## Cs2 K1 O5 Pu1 in Immm, No. 71, N-for-O substitution (NO)
ML-DD-RSH-CAM results
remark: further charges may be stable
trap level E_t − E_v (0/1+): 2.33 eV

## Ba4 Hf3 O10 in I4/mmm, No. 139, Nb-for-Hf substitution (NbHf)
ML-DD-RSH-CAM results
remark: further charges may be stable
trap level E_t − E_v (0/1+): 4.53 eV

## Mg1 O5 Sn2 in Cmcm, No. 63, H interstitial (H_i)
ML-DD-RSH-CAM results
remark: further charges may be stable
trap level E_t − E_v (0/1+): 5.23 eV

## C1 N2 Sr1 in R-3m, No. 166, Y-for-Sr substitution (YSr)
ML-DFT-HSE06 results
remark: further charges may be stable
trap level E_t − E_v (0/1+): 4.07 eV

## Ag2 As1 O6 V1 in P-1, No. 2, Mo-for-vanadium substitution (Mo_V)
ML-r2SCAN with HSE06 band edges results
remark: further charges may be stable
trap level E_t − E_v (0/1+): 1.95 eV

## H1 Mg1 N1 in P6/m, No. 175, N-on-H antisite defect (NH)
ML-DD-RSH-CAM results
remark: further charges may be stable
trap level E_t − E_v (0/1+): 1.96 eV

## K1 Pr1 Te2 in Fd-3m, No. 227, O-for-K substitution (OK)
ML-DFT-HSE06 results
remark: further charges may be stable; 4f levels left out
trap level E_t − E_v (0/1+): 0.43 eV

## Ba2 Ge1 S2 Te2 in P21/m, No. 11, Te-on-S antisite defect (TeS)
ML-r2SCAN+rVV10 with HSE06 band edges results
remark: further charges may be stable
trap level E_t − E_v (0/1+): 0.05 eV

## hafnon (HfSiO4), F-for-O substitution (FO)
ML-DFT-HSE06 results
remark: further charges may be stable
trap level E_t − E_v (0/1+): 5.76 eV

## Bi1 Lu1 O3 in C2/c, No. 15, In-for-Lu substitution (InLu)
ML-r2SCAN with HSE06 band edges results
remark: further charges may be stable
trap level E_t − E_v (0/1+): 0.64 eV

## O5 Sn2 Sr1 in Cmcm, No. 63, Al-for-Sn substitution (AlSn)
ML-DFT-HSE06 results
remark: further charges may be stable
trap level E_t − E_v (0/1+): 1.01 eV

## Cd3Ga12As14Se6 in Cc, Ga on Cd's site
ML-r2SCAN+rVV10 with HSE06 band edges results
remark: further charges may be stable
trap level E_t − E_v (0/1+): 1.27 eV

## As4 Ge1 In1 Na1 Si1 in I-4, No. 82, As vacancy defect (VAs)
ML-DFT-HSE06 results
remark: further charges may be stable
trap level E_t − E_v (0/1+): 0.36 eV

## Al1 As1 O4 in P-1, No. 2, interstitial Al (Al_i)
ML-r2SCAN with HSE06 band edges results
remark: further charges may be stable
trap level E_t − E_v (0/1+): 4.33 eV

## F3 Y1 in P63/m, No. 176, H interstitial (H_i)
ML-DFT-HSE06 results
remark: further charges may be stable
trap level E_t − E_v (0/1+): 6.85 eV

## As2 Cs3 Ga1 in P21/c, No. 14, Cu-for-Ga substitution (CuGa)
ML-DFT-HSE06 results
remark: further charges may be stable
trap level E_t − E_v (0/1+): 0.15 eV